{"compound": "rhombohedral Hf9Mg6S2O26", "space_group": "R-3m", "method": "ML-r2SCAN", "m_h [m₀]": 8.2}
{"compound": "trigonal TiW2O6", "space_group": "P3", "method": "ML-r2SCAN+U", "m_h [m₀]": 2.55}
{"compound": "monoclinic CuUCl6", "space_group": "C2/m", "method": "ML-r2SCAN+U+rVV10", "m_h [m₀]": 3.3}
{"compound": "tetragonal Cs2NiBr5", "space_group": "I4mm", "method": "ML-r2SCAN+U+rVV10", "m_h [m₀]": 1.62}
{"compound": "orthorhombic BeGa2Se4", "space_group": "Pmn21", "method": "ML-r2SCAN+rVV10", "m_h [m₀]": 0.79}
{"compound": "triclinic C15H13IN2OS", "space_group": "P-1", "method": "ML-r2SCAN+rVV10", "m_h [m₀]": 8.0}
{"compound": "triclinic AgAlSnS4", "space_group": "P1", "method": "ML-r2SCAN", "m_h [m₀]": 1.90}
{"compound": "monoclinic C40H26Br2", "space_group": "C2", "method": "ML-r2SCAN+rVV10", "m_h [m₀]": 7.5}
{"compound": "orthorhombic Tl2BaSnTe4", "space_group": "Ama2", "method": "ML-r2SCAN+rVV10", "m_h [m₀]": 0.56}
{"compound": "trigonal Ca2SeO", "space_group": "P3m1", "method": "ML-HSE06 with spin-orbit coupling where it matters, averaged at 300 K, over all directions", "average effective mass of holes with the HSE06 hybrid functional [m₀]": 0.99}
{"compound": "CsLu2CuS4", "space_group": "Cmcm", "method": "ML-r2SCAN", "m_h [m₀]": 0.99}
{"compound": "monoclinic Li2Sn2Se3", "space_group": "C2/m", "method": "ML-r2SCAN", "m_h [m₀]": 0.34}
{"compound": "rhombohedral TlDyTe2", "space_group": "R-3m", "method": "ML-r2SCAN+rVV10", "m_h [m₀]": 0.216}
{"compound": "rhombohedral BiW3(PO4)6", "space_group": "R3", "method": "ML-r2SCAN+U", "m_h [m₀]": 15.3}
{"compound": "trigonal Pt2ClBr3", "space_group": "P3m1", "method": "ML-r2SCAN+U+rVV10", "m_h [m₀]": 2.45}
{"compound": "Cs2ZnCl4", "space_group": "R-3c", "method": "ML-r2SCAN+rVV10", "m_h [m₀]": 4.0}
{"compound": "monoclinic Si2P2O7", "space_group": "C2/m", "method": "ML-r2SCAN+rVV10", "m_h [m₀]": 2.07}
{"compound": "orthorhombic BaCdHfTe4", "space_group": "Ama2", "method": "ML-r2SCAN+rVV10", "m_h [m₀]": 0.72}
{"compound": "triclinic Rb2SbBr3F2", "space_group": "P-1", "method": "ML-r2SCAN+rVV10", "m_h [m₀]": 4.2}
{"compound": "NaRbSnF6", "space_group": "P312", "method": "ML-r2SCAN", "m_h [m₀]": 34}
{"compound": "monoclinic InGeF5", "space_group": "P21/c", "method": "ML-r2SCAN", "m_h [m₀]": 3.7}
{"compound": "tetragonal RaSe2S", "space_group": "P-421m", "method": "ML-r2SCAN+rVV10", "m_h [m₀]": 1.78}
{"compound": "tetragonal Sr3In2O4S2", "space_group": "I4/mmm", "method": "ML-r2SCAN", "m_h [m₀]": 0.93}
{"compound": "RbLuMo2O8", "space_group": "P-3m1", "method": "ML-r2SCAN", "m_h [m₀]": 4.5}
{"compound": "monoclinic Co11Ta5O28", "space_group": "C2/m", "method": "ML-r2SCAN", "m_h [m₀]": 13.3}
{"compound": "monoclinic Na5V9As6O40", "space_group": "P21/m", "method": "ML-r2SCAN", "m_h [m₀]": 9.9}
{"compound": "triclinic C34H44", "space_group": "P-1", "method": "ML-r2SCAN+rVV10", "m_h [m₀]": 7.0}
{"compound": "monoclinic ZnInAl4As5Te", "space_group": "Pc", "method": "ML-r2SCAN", "m_h [m₀]": 0.59}
{"compound": "monoclinic Rb2NaInBr4", "space_group": "P2/m", "method": "ML-r2SCAN+rVV10", "m_h [m₀]": 2.45}
{"compound": "tetragonal NaAsO2N2H4", "space_group": "P43212", "method": "ML-r2SCAN", "m_h [m₀]": 6.6}
{"compound": "K26NiBi6Te5", "space_group": "P212121", "method": "ML-r2SCAN+rVV10", "m_h [m₀]": 7.4}
{"compound": "triclinic SnAlMo2O8", "space_group": "P-1", "method": "ML-r2SCAN+U", "m_h [m₀]": 4.4}